compound  symmetry  theory  estimated band gap [eV]
CdAs2H4F16  P-1  ML-r2SCAN+rVV10  6.09
Li2Y2B2TeO10  P21/c  ML-r2SCANh  5.12
La3Sb2P  Immm  ML-r2SCAN+rVV10  0.00
MoMn2Ni8  C2/m  ML-r2SCAN meta-GGA  0.00
Hf2SnGe2O10  P-6  ML-r2SCAN meta-GGA  3.55
AgIrF6  P-1  ML-r2SCAN meta-GGA  0.21
BaZn3In8Ga  Imm2  ML-r2SCAN meta-GGA  0.00
O3TiCl2F6  C2/m  ML-r2SCAN meta-GGA  2.19
V4Be2C5  R-3m  ML-r2SCAN meta-GGA  0.00
RbTlAu2Se2  C2/m  ML-r2SCAN+rVV10  1.26
CaThPd6B  R3m  ML-r2SCAN meta-GGA  0.00
Zr10SiC6Br7  R3m  ML-r2SCAN+D4  0.00
Sc5V2Fe2Sb5  R-3m  ML-r2SCAN meta-GGA  0.00
ZnAu5Al4  Immm  ML-r2SCAN meta-GGA  0.00
KMgMnBr5  C2/c  ML-r2SCAN+U+rVV10  4.28
Y4CoTe  Pnma  ML-r2SCAN+rVV10  0.00
C5H5ZnN2S4  P21  ML-r2SCAN+rVV10  2.11
Tl2Mn(CO3)2  R-3  ML-r2SCAN+rVV10  2.47
YPd4Be  P-6m2  ML-r2SCAN meta-GGA  0.00
Mn2Br3F  C2/m  ML-r2SCAN+U+rVV10  3.53
RbCoMg2S4  Cmcm  ML-r2SCAN meta-GGA  0.53
Nb5H4  I4/m  ML-r2SCAN meta-GGA  0.00
Sr2Ca6IrAu  Fm-3m  ML-r2SCAN meta-GGA  0.00
Na2MnGeF6  R3  ML-r2SCAN+U  4.15